Task: estimate the ML-r2SCAN meta-GGA result for Ti2CoSi2 (#71).
Answer: shear modulus 110 GPa

Q: What does ML-r2SCAN meta-GGA give for Nd6Al4Si8Pb3S26 (#35)?
A: The shear modulus is 27.2 GPa.

Q: What does ML-r2SCAN meta-GGA give for Sc3Ti8B6N8 (#194)?
A: The shear modulus is 208 GPa.

Q: What does ML-DFT (PBEsol) give for BiAs2Pd10Pb (#123)?
A: The shear modulus is 34.5 GPa.

Task: estimate the ML-r2SCAN meta-GGA result for Zn16Ga6SiB (R3m).
Answer: shear modulus 27.5 GPa

Q: What does ML-r2SCAN meta-GGA give for Hf15TcO32 (#1)?
A: The shear modulus is 103 GPa.

Task: estimate the ML-r2SCAN meta-GGA result for PdZn3 (#59).
Answer: shear modulus 41.4 GPa

Task: estimate the ML-r²SCAN+rVV10 result for CdZn2Se3 (#44).
Answer: shear modulus 23.3 GPa

Q: What does ML-r2SCAN meta-GGA give for NiRu3As6Ge2 (#10)?
A: The shear modulus is 86 GPa.

Q: What does ML-r2SCAN meta-GGA give for VCoNi6 (#38)?
A: The shear modulus is 102 GPa.

Task: estimate the ML-r²SCAN+U result for CaHg3SnTi3O12 (#148).
Answer: shear modulus 80 GPa

Q: What does ML-r2SCAN meta-GGA give for Mo42Re6Ge11 (#6)?
A: The shear modulus is 125 GPa.

Task: estimate the ML-r²SCAN+rVV10 result for Cd7O12 (#12).
Answer: shear modulus 29.1 GPa

Task: estimate the ML-r2SCAN meta-GGA result for MgBe4O5 (P42nm).
Answer: shear modulus 124 GPa

Q: What does ML-r2SCAN meta-GGA give for Sc2ZrIr3 (#123)?
A: The shear modulus is 65 GPa.

Q: What does ML-r2SCAN meta-GGA give for Pb5TeO8 (#14)?
A: The shear modulus is 20.4 GPa.

Task: estimate the ML-r²SCAN+U result for BaMoF7 (#198).
Answer: shear modulus 14.9 GPa

Task: estimate the ML-r2SCAN meta-GGA result for Al6Ga10Fe15Sn4 (#2).
Answer: shear modulus 57 GPa

Task: estimate the ML-r²SCAN+U result for KCu3Ni3In(V2O7)4 (#3).
Answer: shear modulus 40.8 GPa

Task: estimate the ML-r2SCAN meta-GGA result for PtCuPb (P63/mmc).
Answer: shear modulus 19.8 GPa

Q: What does ML-r²SCAN+rVV10 give for LaPS (#62)?
A: The shear modulus is 44.9 GPa.

Task: estimate the ML-r2SCAN meta-GGA result for TiAgB (#164).
Answer: shear modulus 79 GPa

Task: estimate the ML-r2SCAN meta-GGA result for LiSmF4 (#143).
Answer: shear modulus 44.9 GPa

Q: What does ML-r2SCAN meta-GGA give for In2Bi (#194)?
A: The shear modulus is 8.1 GPa.